Estimates for ideal, clean interfaces

Crystal & Theory & Remark & Interfacial work of separation [J/m²] \\
\hline
LuPd(100) [Pm-3m] on a Co2B(101) [I4/mcm] substrate & ML-estimated r2SCAN+rVV10 & - & 4.49 \\
V3Si(100) [Pm-3n] on a SrS(100) [Fm-3m] substrate & ML-estimated r2SCAN+rVV10 & this method failed a lab check: work of separation & 1.03 \\